# Machine-learning estimates (not first-principles results)

With ML-r2SCAN meta-GGA, we obtain for CoAu8 in I4/mmm a small-sphere absorption in water over the 700–1350 nm range of 2.93 μm²/μm³. Calculations on the V-Mo-Zr compound V₇Mo₃Zr₂ in I4/mmm, tetragonal with ML-r2SCAN meta-GGA yield a small-sphere absorption in water over the 700–1350 nm range of 4.03 μm²/μm³. With ML-r2SCAN meta-GGA, we obtain for the Ca-Au-Zn compound Ca₄Au₂Zn in R3̄m, rhombohedral a small-sphere absorption in water over the 700–1350 nm range of 4.84 μm²/μm³. Calculations on Gd₄SiBr₃Cl₂ in C2/m, monoclinic with ML-r2SCAN meta-GGA yield a small-sphere absorption in water over the 700–1350 nm range of 10.3 μm²/μm³. Calculations on the zirconium gold carbide Zr₂AuC in Cmcm, orthorhombic with ML-r2SCAN meta-GGA yield a small-sphere absorption in water over the 700–1350 nm range of 6.24 μm²/μm³. Calculations on Ba2Pd3AuSn4 in P-4m2 with ML-r2SCAN meta-GGA yield a small-sphere absorption in water over the 700–1350 nm range of 5.33 μm²/μm³. Calculations on Cu₃InZnMn₃Sc₆ in Pmmn, orthorhombic with ML-r2SCAN meta-GGA yield a small-sphere absorption in water over the 700–1350 nm range of 6.65 μm²/μm³. With ML-r2SCAN meta-GGA, we obtain for the Hf-Mg-In-Pd compound HfMg₂In₂Pd in Cmcm, orthorhombic a small-sphere absorption in water over the 700–1350 nm range of 4.42 μm²/μm³. With ML-r2SCAN meta-GGA, we obtain for the Y-Ag-Pt compound Y₃Ag₅Pt₆ in Immm, orthorhombic a small-sphere absorption in water over the 700–1350 nm range of 5.20 μm²/μm³. With ML-r2SCAN meta-GGA, we obtain for the Hf-Ta-V-Co compound HfTaVCo₃ in P3, trigonal a small-sphere absorption in water over the 700–1350 nm range of 3.86 μm²/μm³. Calculations on the Hf-Fe-Sn compound Hf₃Fe₂Sn₃ in P6̄2m, hexagonal with ML-r2SCAN meta-GGA yield a small-sphere absorption in water over the 700–1350 nm range of 4.09 μm²/μm³. With ML-r2SCAN meta-GGA, we obtain for Ba3Ga4Cd4 in Immm a small-sphere absorption in water over the 700–1350 nm range of 7.27 μm²/μm³. With ML-r2SCAN meta-GGA, we obtain for the La-Pd-Cu-Ag compound LaPdCuAg₂ in P4/nmm, tetragonal a small-sphere absorption in water over the 700–1350 nm range of 5.82 μm²/μm³. With ML-r2SCAN meta-GGA, we obtain for the Sr-Hf-Sn compound SrHf₂Sn₉ in P4/mmm, tetragonal a small-sphere absorption in water over the 700–1350 nm range of 2.75 μm²/μm³. Calculations on the calcium palladium silicide Ca₂PdSi in R3m, rhombohedral with ML-r2SCAN+rVV10 yield a small-sphere absorption in water over the 700–1350 nm range of 6.97 μm²/μm³. Calculations on the Ca-Rh-Au-Tl compound Ca₂RhAuTl in Imm2, orthorhombic with ML-r2SCAN meta-GGA yield a small-sphere absorption in water over the 700–1350 nm range of 7.01 μm²/μm³.